formula, symmetry, case, theory, remark, result
NiGa3, P6_3/mmc, (21-30) face, ML-r²SCAN+rVV10, -, electron work function 4.44 eV
crystalline Ta3TiN4 on a-HfO2, -, -, ML-DFT-r2SCAN, a learned potential made the glass, work of separation with slabs frozen at the interface geometry 1.28 J/m²
Sc2Te3 (scandium(III) telluride), C2/m, "In_Sc, defect formation energy minimized over growth conditions", ML-r²SCAN with HSE06 band edges, further charges may be stable, defect formation energy E^f for a mid-gap Fermi level 0.43 eV
LiAlGeSiN4, I-4, -, ML-DFT-HSE06, -, predicted VBM–CBM gap 4.82 eV
CaHg3As6S18Br2, P-1, -, ML-r²SCAN+rVV10, -, modulus of rigidity (G) 8.9 GPa
KCdSbTe3, P2_1/m, (10-1) face, ML-r²SCAN+rVV10, -, E_vac − E_VBM 4.13 eV
Zn in Co at 400 K, -, -, ML-DFT-r2SCAN, -, intergranular segregation free energy -0.16 eV
amorphous As66Ga26Sc8 oxide, -, -, ML-DFT-r2SCAN, a learned potential made the glass, formation energy per atom (ΔEf) -2.11 eV/atom
Ag2Ni3(KPO4)(PO4)2, Ima2, -, ML-r²SCAN+U, -, ΔEf -1.90 eV/atom
"Si0.875Ge0.03125Sn0.09375–CdxMg1−xS (x = 0.125) heterointerface, (110) orientation, at the in-plane lattice constant of Si0.875Sn0.125", -, -, ML-HSE06 + spin-orbit coupling, this method failed a lab check, CBO (Cd0.125Mg0.875S − Si0.875Ge0.03125Sn0.09375) 0.50 eV
Bi(0001)/BeO(10−10), -, -, ML-r²SCAN+rVV10 with HSE06 band edges, -, n-type barrier height 5.29 eV
BeSiAsP, I2_12_12_1, -, ML-DFT-HSE06, -, electronic contribution to the dielectric constant 8.9
W3Zn2Ga, Cmmm, -, ML-r²SCAN+rVV10, -, bulk modulus K 206 GPa
LuNb2B4, Immm, -, ML-DFT-r2SCAN, -, free-carrier plasma frequency 4.25 eV
Si7H8O2Te2, P2_1/c, -, ML-DFT-HSE06, -, predicted VBM–CBM gap 2.72 eV
K2CaGeO4, Pca2_1, -, ML-DFT-HSE06, -, predicted VBM–CBM gap 5.23 eV
amorphous Si80Ta15Y5 oxynitride with 25% N, -, -, ML-DFT-r2SCAN, a learned potential made the glass, formation energy per atom (ΔEf) -2.39 eV/atom
Os(0001)/polar orthorhombic hafnia-structured ZrO2(110), -, -, ML-r²SCAN+rVV10, this method failed a lab check, work of interfacial separation per unit area 1.90 J/m²
Ta2B on SiGe(110), -, -, ML-r²SCAN with HSE06 band edges, this method failed a lab check, n-type barrier height 0.56 eV
NiCu7O8, Cm, Cu_i, "an ML model of the study of a defect (r²SCAN, against HSE06's band edges)", further charges may be stable, "formation energy of the defect with the Fermi level at mid-gap, under growth conditions that favour it 1.75 eV"
amorphous Al55Si36Y9 oxide, -, -, an ML model of a learned potential, -, mass density ρm 2.85 g/cm^3
Ti3Co2Si6Sn3Pd2, P4/mmm, -, "ML-r²SCAN, quasi-harmonic to first order", -, r²SCAN orientation-averaged coefficient of linear thermal expansion at 300 K 11.7 10⁻⁶/K
"InxGa1−xP (x = 0.5)–InxGa1−xAs (x = 0.0625) heterointerface, (110) orientation, at the in-plane lattice constant of In0.3125Ga0.6875P", -, -, ML-HSE06 + spin-orbit coupling, this method failed a lab check, VBO (In0.5Ga0.5P − In0.0625Ga0.9375As) -0.53 eV
ordered Sn0.5Si0.5O2, P2_1/c, "neutral Va_O, O-rich growth conditions", ML-r²SCANh, -, E_form 4.65 eV
"amorphous Ge-Te-Sb-Ga (26 at.% Te, 21 at.% Sb and 16 at.% Ga, balance Ge)", -, -, ML-r²SCAN with HSE06's shift, a learned potential made the glass; this method failed a lab check, predicted optical band gap Eg from the Tauc plot 0.39 eV
Sr9CaSi21Ag9Pd, P31m, -, ML-DFT-r2SCAN, -, predicted VBM–CBM gap 0.00 eV
K2AlH5, I4_1/amd, -, ML-DFT-HSE06, -, predicted VBM–CBM gap 3.85 eV
Sc3SiN2, P6_3/mmc, (10-12) face, ML-DFT-r2SCAN, -, electron work function 3.13 eV
K2NaAlP2, Ibam, "(101) surface, from the bulk band edges", ML-r²SCAN+rVV10, -, E_vac − E_VBM 3.49 eV
Ca(001)/CoSi(110), -, -, ML-r²SCAN+rVV10, this method failed a lab check, work of interfacial separation per unit area 2.18 J/m²
Re(0001)/SrO(110), -, -, ML-r²SCAN+rVV10 with HSE06 band edges, -, n-type barrier height 1.33 eV
Ti2Ni3Cu3, Pmm2, -, ML-DFT-r2SCAN, -, modulus of rigidity (G) 67 GPa